Output of a DFT surrogate:

ML-r2SCAN+rVV10 with HSE06 band edges predicts that Fm-3m CdO(100) on Amm2 BaTiO3(010) has a valence band lineup (CdO measured from BaTiO3) of 0.38 eV.

ML-r2SCAN+rVV10 with HSE06 band edges predicts that Pnma Sn2S3(001) on F-43m GaAs(100), fit 2 has a valence band lineup (Sn2S3 measured from GaAs) of -0.65 eV.

ML-r2SCAN+rVV10 with HSE06 band edges gives cubic GaSb(110) grown on hexagonal CaIn2P2(10-10) a valence band lineup (GaSb measured from CaIn2P2) of -0.60 eV.

ML-r2SCAN+rVV10 with HSE06 band edges predicts that Cmcm La3TaO7(001) on P42/mnm MgF2(101) has a valence band lineup (La3TaO7 measured from MgF2) of 3.27 eV.

ML-r2SCAN+rVV10 with HSE06 band edges gives orthorhombic Ba2ZnSb2(010) grown on tetragonal CuGaSe2(101) a valence band lineup (Ba2ZnSb2 measured from CuGaSe2) of 0.83 eV.

ML-r2SCAN+rVV10 with HSE06 band edges predicts that cubic SrF2(110) grown on tetragonal AgYTe2(100) has a valence band lineup (SrF2 measured from AgYTe2) of -3.78 eV.

ML-r2SCAN+rVV10 with HSE06 band edges gives trigonal CdAs2O6(10-12) grown on hexagonal ZnO(0001)B, fit 2 a valence band lineup (CdAs2O6 measured from ZnO) of -1.34 eV.

ML-r2SCAN+rVV10 with HSE06 band edges gives cubic CdS(110) grown on cubic Ge(110), fit 2 a valence band lineup (CdS measured from Ge) of -2.01 eV.